Output of a DFT surrogate for known or invented materials (not simulated directly)

When NiPt4Mg [Cmmm] is calculated with ML-r2SCAN, the C$_{66}$ is 108.4 GPa.

When Sc2CdO [R-3m] is calculated with ML-r2SCAN, the ħω_p (max) is 3.97 eV.

When the dysprosium nickel germanide DyNi2Ge2 [I4/mmm] is calculated with ML-r2SCAN, the spectral width of the indefinite-permittivity range is 0.000 eV.

We ran ML-r2SCAN on Dy2Se2O7 [Fd-3m] and found that its largest phonon band gap is 41 1/cm.

We ran ML-r2SCAN on La$_2$Y$_2$N$_2$O [P4/m, no. 83] and found that its vibrational free energy F$_{vib}$ at T = 1000 K is -332 meV/atom.

When BaPdGeTa$_2$ [I4mm, no. 107] is calculated with ML-r2SCAN, the ρλ product along the least favorable axis is 70 ×10⁻¹⁶ Ω m².

We ran ML-r2SCAN on SrInN [P4$_2$/mmc, no. 131] and found that its characteristic Debye temperature Θ is 320 K.

When Lu3Cu8O16 [P-4] is calculated with ML-r2SCAN+U, the vibrational free energy F$_{vib}$ at T = 600 K is -43 meV/atom.

When YBi$_2$O$_4$Cl [P4/mmm, no. 123] is calculated with ML-r2SCAN, the electron effective mass along the c axis is 0.46 mₑ.

We ran ML-r2SCAN+rVV10 on PbMnSn$_2$Se$_4$ [Cmcm, no. 63] and found that its formation energy with SOC is -0.53 eV atom⁻¹.

We ran ML-r2SCAN on La$_3$Dy$_2$Y$_5$Ag$_{10}$Sn$_{10}$ [P-3m1, no. 164] and found that its absorptive part of the interband relative permittivity at 2 eV is 21.8.

We ran ML-r2SCAN on RhLaSe [P2$_1$3, no. 198] and found that its effective d$_{33}$ along the optimum direction is 9.2 pC/N.